{"formula": "LiSrCuGeO4", "sg": "I-4", "case": "(101) surface plane", "xc": "ML-r²SCAN", "γ_surf [J/m²]": 0.81}
{"formula": "anti-PbCl2-type Cs2S", "case": "(100) surface plane", "xc": "ML-r²SCAN+rVV10", "γ_surf [J/m²]": 0.31}